Formula; Space group; Method; Abbe number
C14H8ClCuN4; P2/c; ML-r2SCAN+rVV10 shifted to the HSE06 gap; 7